Estimates from a network trained on simulations for real and hypothetical materials (not simulated directly)

crystal	symmetry	functional	remark	top zone-centre optical mode [cm⁻¹]
Y₂CaGe₄O₁₂	Cmme	ML-r2SCAN	without LO-TO splitting	900
BaHf6O13	P-1	ML-r2SCAN	without LO-TO splitting	793
SnCs₄Te₄	P4̄3m	ML-r2SCAN+rVV10	without LO-TO splitting	173
Sr2BC3O5Pa3	R3	ML-HSE06	without LO-TO splitting	1301
Zr₄YN₆	C2/m	ML-r2SCAN+rVV10	without LO-TO splitting	678
PdMgF₆	R3̄	ML-r2SCAN	without LO-TO splitting	611
IrLiSeS	R3m	ML-r2SCAN	without LO-TO splitting	354
B₆AsP₅	C222	ML-r2SCAN	without LO-TO splitting	819
bismuth telluroiodide (BiTeI)	Pnma	ML-r2SCAN+rVV10	without LO-TO splitting	156
La₄AsP₂S	Imma	ML-r2SCAN	without LO-TO splitting	253
La5Ga4N9	Pbcm	ML-r2SCAN	without LO-TO splitting	726
Zn₃₆Al₂Se₃₂S₇	Aem2	ML-r2SCAN+rVV10	without LO-TO splitting	389
BaSrTe₂O₆	P2₁	ML-r2SCAN0	without LO-TO splitting	818
Ca₃TeO₂	P3̄m1	ML-r2SCAN+rVV10	without LO-TO splitting	448
Mo₂BiLiO₈	C2	ML-r2SCAN	without LO-TO splitting	917
PaRuSmO	P4/nmm	ML-r2SCAN	without LO-TO splitting	374